Estimates for ideal, clean interfaces

When InTe (110) (Fm3̄m) on top of SrTiO₃ (110) (Pm3̄m) is calculated with surrogate r2SCAN+rVV10 (remark: this method failed a lab check: work of separation), the W_sep is 0.51 J/m^2.

When MgPd (110) (Pm3̄m) on top of PrAlO₃ (101̄4) (R3̄c) is calculated with surrogate r2SCAN+rVV10 (remark: this method failed a lab check: work of separation), the W_sep is 1.42 J/m^2.

When Ti₂GaC (0001) (P6₃/mmc) on top of Ti₂O₃ (0001) (R3̄c) is calculated with surrogate r2SCAN+rVV10, the W_sep is 3.43 J/m^2.

When Pm-3m CsHgF3(100) on I4/mmm Ca4Sb2O(001) is calculated with surrogate r2SCAN+rVV10, the W_sep is 2.39 J/m^2.

When Ti₉Se₂ (010) (Pbam) on top of ZrH₂ (101) (I4/mmm) is calculated with surrogate r2SCAN+rVV10, the W_sep is 2.07 J/m^2.

When Ca (100) (Fm3̄m) on top of ScRh₃ (100) (Pm3̄m) is calculated with surrogate r2SCAN+rVV10, the W_sep is 3.08 J/m^2.

When R-3c Ni3C(10-14) on P6/mmm ThIr5(0001) is calculated with surrogate r2SCAN+rVV10, the W_sep is 4.61 J/m^2.

When R-3 ZnGeO3(0001) on P212121 As2O5(101) is calculated with surrogate r2SCAN+rVV10, the W_sep is 0.92 J/m^2.

We ran surrogate r2SCAN+rVV10 on TiO₂ (100) (P4₂/mnm) on top of LiTaO₃ (112̄0) (R3c) and found that its W_sep is 2.65 J/m^2.

When ScPd₃ (110) (Pm3̄m) on top of PbTiO₃ (100) (P4mm) is calculated with surrogate r2SCAN+rVV10 (remark: this method failed a lab check: work of separation), the W_sep is 2.08 J/m^2.

When Nb(110) on SnO2-ended BaSnO3(001) (cubic perovskite structure) is calculated with surrogate r2SCAN+rVV10 (remark: this method failed a lab check: a work of adhesion's change between two substrates), the W_sep is 3.46 J/m^2.

We ran surrogate r2SCAN+rVV10 on Fe₂B (001) (I4/mcm) on top of K₂PtCl₄ (001) (P4/mmm) (remark: this method failed a lab check: work of separation) and found that its W_sep is 0.15 J/m^2.

We ran surrogate r2SCAN+rVV10 on PtGe (101) (Pnma) on top of Rh (111) (Fm3̄m) and found that its W_sep is 3.55 J/m^2.

We ran surrogate r2SCAN+rVV10 on Fm-3m Au(110) on F-43m GaN(100) (remark: this method failed a lab check: work of separation) and found that its W_sep is 2.35 J/m^2.

When TaNi₂ (001) (I4/mmm) on top of WB₂ (0001) (P6₃/mmc) is calculated with surrogate r2SCAN+rVV10, the W_sep is 5.29 J/m^2.

When F-43m BP(110) on P63mc PbI2(0001) is calculated with surrogate r2SCAN+rVV10, the W_sep is 0.2 J/m^2.

We ran surrogate r2SCAN+rVV10 on WB (001) (I4₁/amd) on top of Ag₂F (101̄0) (P3̄m1) and found that its W_sep is 2.14 J/m^2.

When RuAl (110)/Bi₂O₃ (1̄01) (bismite structure) is calculated with surrogate r2SCAN+rVV10 (remark: this method failed a lab check: a work of adhesion's change between two substrates), the W_sep is 1.51 J/m^2.

We ran surrogate r2SCAN+rVV10 on Al(111) on TiO2(101) (rutile structure) (remark: this method failed a lab check: a work of adhesion's change between two substrates) and found that its W_sep is 1.29 J/m^2.

We ran surrogate r2SCAN+rVV10 on NiSb (101̄0) (P6₃/mmc) on top of ScSe (100) (Fm3̄m) and found that its W_sep is 1.17 J/m^2.

When Pm-3n Mo3Ga(111) on Im-3m Na(111) is calculated with surrogate r2SCAN+rVV10, the W_sep is 1.48 J/m^2.

We ran surrogate r2SCAN+rVV10 on Na (100) (Im3̄m) on top of Ti₃AlC₂ (0001) (P6₃/mmc) and found that its W_sep is 1.21 J/m^2.

When Ni (111) (Fm3̄m) on top of Zr₂InN (0001) (P6₃/mmc) is calculated with surrogate r2SCAN+rVV10, the W_sep is 5 J/m^2.

When Pt₂Ge (101̄0) (P6̄2m) on top of Co (111) (Fm3̄m) is calculated with surrogate r2SCAN+rVV10, the W_sep is 3.64 J/m^2.